# Machine-learning estimates for known or invented materials

barium sulfate(010) surface (space group Cmcm), from the bulk band edges by ML-hybrid DFT (HSE06) -> valence band maximum below the vacuum level 8.14 eV
CoPbGeO$_4$(001) surface (space group P2$_1$), from the bulk band edges by ML-hybrid DFT (HSE06) -> valence band maximum below the vacuum level 5.80 eV
Pt$_3$Ir$_2$P$_{10}$(010) surface (space group P2$_1$/c), from the bulk band edges by ML-DFT (r2SCAN) -> valence band maximum below the vacuum level 5.60 eV
SnAg$_2$BaS$_4$(001) surface (space group I222), from the bulk band edges by ML-hybrid DFT (HSE06) -> valence band maximum below the vacuum level 5.21 eV
NiMn3Cr2(PO4)6 (space group P1), (101) surface, from the bulk band edges by ML-r2SCAN+U -> valence band maximum below the vacuum level 7.06 eV
BiBTeO$_6$(0001) surface (space group P312), from the bulk band edges by ML-DFT (r2SCAN) -> valence band maximum below the vacuum level 5.39 eV
CsPO2Cl2 (space group Pnma), (210) surface, from the bulk band edges by ML-DFT (r2SCAN) -> valence band maximum below the vacuum level 7.47 eV
SnZrNiO$_6$(12$\bar{3}$1) surface (space group P321), from the bulk band edges by ML-r2SCAN+U -> valence band maximum below the vacuum level 7.45 eV
FeLi$_2$Cs$_2$O$_4$(1$\bar{1}$1) surface (space group P$\bar{1}$), from the bulk band edges by ML-hybrid DFT (HSE06) -> valence band maximum below the vacuum level 4.05 eV
BaSrNi2O4 (space group P1), (201) surface, from the bulk band edges by ML-hybrid DFT (HSE06) -> valence band maximum below the vacuum level 4.62 eV
TlSnI3 (space group P4/mbm), (100) surface, from the bulk band edges by ML-r2SCAN+rVV10 -> valence band maximum below the vacuum level 5.24 eV
Zn$_2$Na$_3$F$_7$(001) surface (space group I4/mmm), from the bulk band edges by ML-DFT (r2SCAN) -> valence band maximum below the vacuum level 6.28 eV
TlNb2O4 (space group Pbcm), (011) surface, from the bulk band edges by ML-DFT (r2SCAN) -> valence band maximum below the vacuum level 3.82 eV
Zn$_2$CaN$_2$(10$\bar{1}$1) surface (space group P$\bar{3}$m1), from the bulk band edges by ML-hybrid DFT (HSE06) -> valence band maximum below the vacuum level 3.63 eV
NbAg$_3$Se$_4$(100) surface (space group P$\bar{4}$3m), from the bulk band edges by ML-hybrid DFT (HSE06) -> valence band maximum below the vacuum level 4.86 eV
LaAgS$_2$O$_8$(010) surface (space group P$\bar{1}$), from the bulk band edges by ML-hybrid DFT (HSE06) -> valence band maximum below the vacuum level 8.01 eV